Estimated by a model fitted to DFT

When the Cu_Si-P_Si complex in α-quartz SiO2 is calculated with surrogate HSE06, the binding energy when E_F lies at the conduction band's bottom is -0.35 eV.

When gold migration by the interstitial mechanism in Al2O3 (R-3c) (corundum, charge +2) is calculated with ML-predicted r2SCAN, the migration barrier is 2.17 eV.

We ran ML-estimated HSE06 on the Zr_Hf-Ni_i complex in ferroelectric orthorhombic HfO2 and found that its energy gain upon Zr_Hf(0) + Ni_i(+4) → Zr_Hf–Ni_i(+4) is 0.05 eV.

When S on As's site next to interstitial Be in zinc-blende GaAs is calculated with estimated HSE06, the binding energy of the complex formed via S_As(+1) + Be_i(0) → S_As–Be_i(+1) is 0.38 eV.

We ran ML-HSE06 on a single K atom replacing Zn as a nearest neighbour of substitutional As on the Ga site in crystalline InGaZnO4, with Ga and Zn ordered in rows and found that its complex binding energy for total charge +1 is 0.88 eV.

We ran estimated HSE06 on Ti occupying one Al site immediately neighbouring In occupying one La site in rhombohedral LaAlO3 (R-3c) and found that its binding energy for E_F pinned at the valence band's top is -0.01 eV.

We ran surrogate HSE06 on the In_Si-Se_C pair in 4H-SiC and found that its binding energy for all-neutral constituents is 2.99 eV.

When Sb occupying one Hf site and a single Na interstitial on neighbouring sites in HfZrO4 (Pc) (an ordered alloy) is calculated with ML-predicted HSE06 (remark: shallow levels aren't counted), the E_C − ε(+2/0) is 1.85 eV.

We ran surrogate HSE06 on Pd interstitial in charge state +3 in hafnon, HfSiO4 and found that its migration enthalpy is 0.96 eV.

We ran ML-estimated HSE06 on Pt_i(+2) in β-Si3N4 and found that its migration barrier is 0.72 eV.

We ran ML-predicted r2SCAN on vacancy-mediated Pd_Ge (V_Ge partner) carrying total charge +1 in Ge (diamond-cubic) and found that its migration enthalpy is 0.87 eV.

When a substitutional Si impurity at the Al site neighboring a vanadium interstitial defect in wurtzite aluminium nitride (P6₃mc) is calculated with ML-estimated HSE06, the binding energy ((Si_Al–vanadiumᵢ)× from Si_Al• + vanadiumᵢ′, positive = bound) is 1.29 eV.

When a Cr interstitial next to a vanadium interstitial in diamond cubic silicon is calculated with surrogate HSE06 (remark: shallow levels aren't counted), the transition level ε(2+/1+) measured from the VBM is 0.28 eV.

We ran ML-HSE06 on the 1NN complex of C occupying one In site with the O vacancy in bixbyite In2O3 (remark: shallow levels aren't counted) and found that its transition level for +3/+1 relative to the VBM is 2.37 eV.

When Ta atom at an interstitial site in the +5 charge state in hexagonal La2O3 is calculated with estimated r2SCAN, the migration enthalpy is 1.71 eV.

We ran ML-predicted HSE06 on the nearest-neighbour pair of the C_B substitutional defect and the Ta_B substitutional defect in BN (F-43m) (remark: shallow levels aren't counted) and found that its +3/+2 level relative to the VBM is 2.41 eV.

We ran estimated HSE06 on the -1 state of I_int in TiO2 (I41/amd) (anatase) and found that its migration energy is 0.92 eV.

We ran ML-estimated HSE06 on the Ge vacancy beside a V_Ge vacancy in quartz-type GeO2 (remark: shallow levels aren't counted) and found that its -2/-4 charge-state transition energy above the VBM is 4.69 eV.

We ran estimated r2SCAN on the S interstitial, q = +2 in SiGe (F-43m) (ordered zinc-blende) and found that its activation energy for migration is 1.37 eV.

When Be substituting for Sn next to Hf substituting for Sn in litharge-type SnO is calculated with estimated HSE06, the equilibrium binding energy at mid-gap is 0.15 eV.

We ran ML-estimated HSE06 on the F interstitial with La at a site normally held by Ga as its nearest neighbour in wurtzite GaN (remark: shallow levels aren't counted) and found that its (+2/+1) level measured from the valence band maximum is 0.05 eV.

When Ge on interstitial sites [+4] in SnO2 (P42/mnm) (rutile) is calculated with ML-predicted r2SCAN, the diffusion barrier is 0.45 eV.

We ran estimated HSE06 on the nearest-neighbour configuration of Si substituting for Ga and interstitial C in zinc-blende GaSb and found that its binding energy with the Fermi level at the conduction band's bottom is 1.08 eV.

When the Re interstitial, q = +3 in garnet Y3Al5O12 is calculated with surrogate HSE06, the rate-limiting migration barrier is 1.47 eV.

We ran surrogate HSE06 on a complex of N at an interstitial site and a single Sr atom replacing Be at nearest-neighbour separation in wurtzite BeO and found that its pair binding energy (Sr_Be(0) + N_i(-1) → Sr_Be–N_i(-1)) is 0.55 eV.

We ran ML-estimated HSE06 on I on C's site next to interstitial Mn in diamond (remark: shallow levels aren't counted) and found that its transition level below conduction band (+1/0) is 2.26 eV.

We ran surrogate r2SCAN on Pd_i^0 in LiTaO3 (R3c) (rhombohedral) and found that its migration enthalpy is 0.76 eV.

When P on Zr's site next to S on O's site in monoclinic ZrO2 is calculated with estimated HSE06 (remark: shallow levels aren't counted), the ε(+5/+3) measured down from the conduction band edge is 3.7 eV.

We ran ML-estimated HSE06 on germanium at a magnesium site paired with interstitial copper in rock-salt MgO and found that its binding energy (positive if they attract) (Ge_Mg(+2) + Cu_i(+1) → Ge_Mg–Cu_i(+3)) is -0.47 eV.

When an empty F lattice site directly beside substitutional Cl on the F site in fluorite CaF2 is calculated with estimated HSE06 (remark: shallow levels aren't counted), the transition level above valence band (+1/0) is 7.9 eV.

When Zr replacing a Ga atom beside Ta at an In site in CuAu-type InGaAs2 (an ordered alloy) is calculated with ML-predicted HSE06, the binding energy when E_F lies at the valence band's top is -0.49 eV.

When the first-neighbour pair formed by one N atom in place of a host O atom and the Ca-on-Zn substitution in wurtzite ZnO is calculated with surrogate HSE06, the binding energy in the neutral charge state is 0.08 eV.